RbDyS2 (R-3m), rubidium-site barium (BaRb)
functional: ML-HSE06
remark: further charges may be stable; 4f levels left out
transition level above valence band (+1/0): 3.16 eV

Bi2NbO5 (P-1), (010) surface
functional: ML-r2SCAN
surface energy: 0.41 J/m²

BaAu2GeS4 (Cc), gold antisite on the barium site (AuBa)
functional: ML-DD-RSH-CAM
remark: further charges may be stable
transition level above valence band (0/-1): 0.31 eV

K2Ba5F12(0001) slab (R-3m)
functional: ML-r²SCAN+rVV10
ionization potential: 6.05 eV

amorphous Si45Mg37Al18 oxide
functional: ML-r²SCAN+rVV10
remark: a learned potential made the glass
density: 2.75 g/cm³

Sc2RuSn (Fm-3m)
functional: ML-r2SCAN
bulk modulus: 114 GPa

Ge4SeS3 (P21/m)
functional: ML-r²SCAN+rVV10
remark: without LO-TO splitting
top optical phonon: 325 cm⁻¹

C2N2Se (Cc)
functional: ML-r²SCAN and r²SCAN+rVV10
electronic permittivity: 3.59

a-(B2O3)0.8(Al2O3)0.105(TiO2)0.095
functional: ML-r2SCAN
remark: a learned potential made the glass
static dielectric constant: 4.14

Mo-terminated trimolybdenum silicide (001) covered by cobalt(0001)
functional: ML-r²SCAN+rVV10
remark: this method failed a lab check
work of separation: 4.00 J/m²

film of rhombohedral copper aluminum oxide (01-12) on tetragonal dihafnium silicide (211)
functional: ML-r²SCAN+rVV10
remark: this method failed a lab check
work of separation: 2.01 J/m²

amorphous Si60Ti31Ca9 oxide
functional: ML-r²SCAN+rVV10
remark: a learned potential made the glass
Young's modulus: 69 GPa

Tl2HgCl6 (Immm)
functional: ML-HSE06
estimated band gap: 2.63 eV

Li3Cr3CoAu15 (Fmm2)
functional: ML-r2SCAN
resistivity at 300 K: 22.7 μΩ cm

RbGdHgS3 (Cmcm)
functional: ML-r²SCAN+rVV10 and PBEsol+U
static permittivity: 13.6

CaMgNiF6 (P-31c)
functional: ML-r²SCAN+U
mean electron mass: 41 electron masses